Estimates, from a fitted model

Columns: ML-estimated forbidden gap [electronvolts]; ML-estimated coefficient of thermal expansion [10⁻⁶/K]; ML-estimated formation enthalpy [eV/atom]; ML-estimated thermal conductivity [W/m·K]; ML-estimated shear modulus [GPa]
TiP2S5.7Mg0.3 is 1.6 18 -0.75 1.98 9.8
Ba2MnRe0.98Te0.02O6 is 0.9 10 -2.54 2.44 57
Re2As0.15N2Cl0.85F9 is 3.0 26 -1.66 1.25 6.8
I3KO13Se2 is 3.7 29 -0.68 1.03 14.9
Ta0.8Tl4Nb1.2S11 is 1.7 21 -0.58 0.65 10.7
AgZn2GaS4 (I-42m) is 2.8 6.9 -0.83 2.48 27.9
NaNdSb4S8 is 1.6 17 -0.76 0.64 17.5
BiSc(YO3)2 is 3.1 10 -3.17 1.61 61
MgPd0.98Ca0.02Pt2O6 is 1.6 7.0 -1.17 10.0 73
Ag1.4Ru0.6S is 0.51 14 -0.16 0.62 24.4
Zn0.99Al0.01O is 3.3 4.3 -1.83 32.1 44.8
TaBi3O7 (P-1) is 2.7 9 -1.85 1.02 49.9
Mg2Ga2Te2S3 is 2.6 12 -1.10 2.72 21.6
Sr2Mg0.9Co0.1WO6 is 2.7 10 -2.96 3.24 76
Cs4Cd0.31Hg0.69Te4HO0.5 is 1.4 29 -0.89 0.376 6.5
Bi2Ca2S5 is 1.3 15 -1.23 1.13 24.2
Ni3Ta2MgO9 is 3.4 9 -2.38 3.78 86
CdNa4I6 is 4.0 38 -1.27 0.474 6.8
SePO4F is 5.1 21 -1.80 2.30 20.1
AgSbP2S6 is 2.0 16 -0.29 1.00 15.0
Gd3WO6Cl2.4Br0.6 is 3.7 12 -3.05 1.38 47.1
La3TaO7 is 4.3 10 -3.68 1.32 70
RuZn3BaO6 is 1.5 10 -1.86 1.74 41.0
In5Cd4RbS12 is 2.3 11 -0.83 1.51 18.8